ML estimates for real and hypothetical materials (not first-principles results)

crystal & symmetry & theory & static k value \\
\hline
Li4Ga3Ag2B3Se12 & P21 & ML-DFT (r2SCAN) & 8.9 \\
TlCsF$_{6}$ & R$\bar{3}$, no. 148 & ML-DFT (r2SCAN) & 6.02 \\
TaP$_{3}$H$_{9}$F$_{5}$ & C2, no. 5 & ML-r²SCAN and r²SCAN+rVV10 & 4.66 \\
CsAlThSe4 & P21/m & ML-r²SCAN and r²SCAN+rVV10 & 11.5 \\